Machine-learning estimates for materials that may not exist (not simulated directly):

When the (10-14) facet of SnBa3Te4 (space group R-3m, rhombohedral) is calculated with ML-DFT-r2SCAN, the ionization energy is 4.28 eV.

We ran ML-DFT-r2SCAN on amorphous Fe58Co26Ta16 (remark: a learned potential made the glass) and found that its density is 10.10 g/cm³.

When the (101) facet of Ag2CeGe2 (space group I4/mmm, tetragonal) is calculated with ML-DFT-r2SCAN, the work function is 2.80 eV.

We ran ML-r2SCAN and r2SCAN+rVV10 on AuLuSr6Se2S5 (space group P3m1, trigonal) and found that its electronic permittivity is 5.32.

When Ir6NiZr2 (space group C2/m, monoclinic) is calculated with ML-DFT-r2SCAN, the formation energy is -0.61 eV per atom.

When SrNa4Si2Te6 (space group C2, monoclinic) is calculated with ML-DFT-HSE06, the electronic permittivity is 5.41.

When an isolated Rh impurity in Bi (space group R-3m, rhombohedral) is calculated with ML-r2SCAN+rVV10, the heat of solution from its element is 1.18 eV.

We ran ML-r2SCAN+rVV10 on a-Bi2O3-WO3-B2O3 (molar ratio 29.4:52.9:17.6) (remark: a learned potential made the glass) and found that its formation energy is -2.02 eV/atom.

When Ge migration by the interstitial mechanism in Ta7Nb2SnGe8Ru9 (space group C2/m) (path: the easiest) is calculated with ML-r2SCAN on a learned potential's paths, the migration barrier is 0.83 eV.

When PdRuGe (space group P-62m, hexagonal) is calculated with ML-DFT-r2SCAN, the plasma frequency is 2.93 eV.

When a-Se54Ge36Sn10 is calculated with ML-DFT-r2SCAN (remark: a learned potential made the glass), the static dielectric constant is 22.4.

When Pb on diamond(110) is calculated with ML-DFT-r2SCAN, the interface energy is 4.38 J/m².

When LuSbBiO6 (space group P312, trigonal) is calculated with ML-r2SCAN+rVV10, from the Fermi surface, the mean plasma frequency is 2.10 eV.

We ran ML-DFT-HSE06 on the (110) facet of Al5Sc3O12 (space group Ia-3d, cubic) (from the bulk band edges) and found that its ionization energy is 8.31 eV.

When C15H10Br2O (space group P-1) (at 300 K) is calculated with ML-DFT-r2SCAN, the isotopically pure lattice thermal conductivity is 1.38 W/(m K).